Estimates for ideal, clean interfaces

Pm-3m TbZn(110) on R-3m RbSmO2(10-14); ML-predicted r²SCAN+rVV10 (remark: this method failed a lab check: work of separation); work of separation: 1.14 J/m²
hexagonal LaZn5 (11-21)/C15 MgCu2 (100); ML-predicted r²SCAN+rVV10; work of separation: 2.8 J/m²
tetragonal Ta2Si (101)/hexagonal Mg (0001); ML-predicted r²SCAN+rVV10; work of separation: 2.37 J/m²
orthorhombic PtF4 (110)/tetragonal MgF2 (110); ML-predicted r²SCAN+rVV10; work of separation: 0.57 J/m²
Pm-3m NbO(100) on P-6m2 WN(10-12); ML-predicted r²SCAN+rVV10; work of separation: 4.67 J/m²
cubic LuMg (100)/hcp Lu (10-10); ML-predicted r²SCAN+rVV10; work of separation: 2.25 J/m²
tetragonal Sn (101)/xenotime TbPO4 (110); ML-predicted r²SCAN+rVV10 (remark: this method failed a lab check: work of separation); work of separation: 0.39 J/m²
P63/mmc WS2(0001) on I4/mmm KAgO(101); ML-predicted r²SCAN+rVV10; work of separation: 0.24 J/m²
P4/mmm TiAlN2(110) [rock salt (100)] on Cmcm AgCuS(010); ML-predicted r²SCAN+rVV10 (remark: this method failed a lab check: work of separation); work of separation: 0.98 J/m²
tetragonal CdAs2 (100)/tetragonal PtS (112); ML-predicted r²SCAN+rVV10; work of separation: 1.68 J/m²
CsCl-type TbZn (100)/cubic HfN (100); ML-predicted r²SCAN+rVV10; work of separation: 2.47 J/m²
Fm-3m Ni(110) on I-42d CuInTe2(110); ML-predicted r²SCAN+rVV10 (remark: this method failed a lab check: work of separation); work of separation: 2.35 J/m²